NaSc(CO3)2 (P1)
functional: ML-DFT (r2SCAN)
estimated dE_g/d ln V: -2.28 eV